Rough figures, taken from calculations and perturbed at random.

The approximate HSE06 hybrid DFT data give the energy barrier for three-dimensional migration for migration of the hydrogen interstitial in cubic GaP (F-43m, No. 216, zinc-blende, +1 charge state) as about 0.84 eV.
Property: energy barrier for three-dimensional migration; system: migration of the platinum interstitial in cubic Si (Fd-3m, No. 227, diamond-cubic, neutral); approximate r2SCAN meta-GGA value: 0.3 eV.
Using approximate r2SCAN meta-GGA, we find that the migration energy barrier along the [1 2 -1] direction for migration of the vanadium interstitial in rhombohedral AlLaO3 (R-3c, No. 167, rhombohedral, +2 charge state, unpaired electrons: 3) is about 0.4 eV.
The approximate r2SCAN meta-GGA prediction for the barrier to migration along the (0 0 1) plane of migration of the titanium interstitial in hexagonal MoS2 (P6_3/mmc, No. 194, bulk 2H, +2 charge state, unpaired electrons: 2) (remark: r2SCAN's barrier changed by -0.16 eV from the smaller supercell to the larger, so it may not be converged in the cell's size) is 0.78 eV.
If you need the energy barrier for three-dimensional migration for migration of the fluorine interstitial in cubic MgO (Fm-3m, No. 225, rock-salt, -1 charge state), approximate r2SCAN meta-GGA gives about 1.2 eV.
This section concerns Si migration by the vacancy mechanism in TiO2 (P42/mnm, rutile, on Ti's site, paired with a vacancy of Ti, charge -4), whose energy barrier for three-dimensional migration in approximate HSE06 hybrid DFT is 1.3 eV.
Approximate r2SCAN meta-GGA predicts the energy barrier for three-dimensional migration for Ni migration by the interstitial mechanism in CdTe (F-43m, zinc-blende, charge 0) (remark: The lowest form's or the saddle's largest moves, in the smaller cell and then in HSE06, add up to over 0.8 Å, so HSE06's value is less sure) to be 0.56 eV.
For a system consisting of migration of the hafnium interstitial in cubic Si (Fd-3m, No. 227, diamond-cubic, +1 charge state, unpaired electrons: 3) (remark: If the spin changes on the way, to 1 unpaired electrons, the barrier in r2SCAN could be as low as 2.18 eV; If the spin changes on the way, to 1 unpaired electrons, the barrier in HSE06 could be as low as 2.21 eV), the approximate r2SCAN meta-GGA energy barrier for three-dimensional migration is 2.2 eV.
The short answer is that the approximate r2SCAN meta-GGA energy barrier for three-dimensional migration for vanadium migration by the interstitial mechanism in Ge (Fd-3m, diamond-cubic, charge +1, unpaired electrons: 4) is 0.61 eV.
